ML estimates for materials that may not exist

When β-Al1.25In0.25Ga0.5O3/β-Lu2O3, pseudomorphic on β-Al0.5Ga1.5O3(−201) is calculated with an ML model of a dielectric-dependent hybrid + spin-orbit coupling (remark: this method failed a lab check), the conduction band offset of β-Lu2O3 with respect to β-Al1.25In0.25Ga0.5O3 is 1.02 eV. When Ba2MgGe2O7 in P-421m is calculated with ML-r2SCAN meta-GGA, the electronic part of the relative permittivity (εel) is 2.99. When non-crystalline (SiO2)0.659(P2O5)0.136(TiO2)0.205 is calculated with ML-r²SCAN with HSE06's shift (remark: a learned potential made the glass; this method failed a lab check), the estimated optical gap E_opt from Tauc extrapolation is 4.62 eV. We ran ML-r²SCAN+U on strontium pyrovanadate in No. 2 and found that its bulk modulus B is 65 GPa. We ran ML-r2SCAN meta-GGA on a (110)-oriented surface of In2SnS in No. 122 and found that its O adsorption energy (r2SCAN) is 0.44 eV. We ran ML-RPBE on a (110)-oriented surface of rhodium aluminide in No. 123 and found that its RPBE ΔE_ads(*O) is -0.09 eV. When CaZrN2 in No. 166 is calculated with ML-r2SCAN meta-GGA, the static εr is 80. We ran ML-r2SCAN meta-GGA on amorphous Ge19Al6As7Se68 (remark: a learned potential made the glass) and found that its DC dielectric constant is 8.4. We ran ML-r²SCAN+rVV10 on C30H37PO6 in No. 1 and found that its E_f is -0.21 eV per atom. When Zn2CoFe3O8 in R-3m is calculated with ML-r²SCAN+U and PBEsol+U, the electronic part of the relative permittivity (εel) is 6.30. We ran an ML model of a dielectric-dependent hybrid + spin-orbit coupling on Sr0.5Pb0.5Sn0.75Ti0.25O3/KTaO3 on SrSnO3(001) (remark: this method failed a lab check) and found that its valence band offset of Sr0.5Pb0.5Sn0.75Ti0.25O3 with respect to KTaO3 is 0.65 eV. We ran ML-r2SCAN meta-GGA on InTi5Se8 in C2/m and found that its E_f is -1.25 eV per atom. We ran ML-r²SCAN+rVV10 on a film of Ni (111) on WB (112) (α-MoB type) (remark: this method failed a lab check) and found that its ideal work of separation is 4.52 J/m^2. We ran ML-r²SCAN+U and HSE06 on MnGaO3 in No. 161 and found that its static εr is 15.4. We ran ML-r²SCAN+U on CuMn2O3 in R3m and found that its estimated band-gap energy is 0.67 eV. We ran ML-r2SCAN meta-GGA on Sc2RhGa2 in No. 12 and found that its shear modulus of elasticity is 38.4 GPa.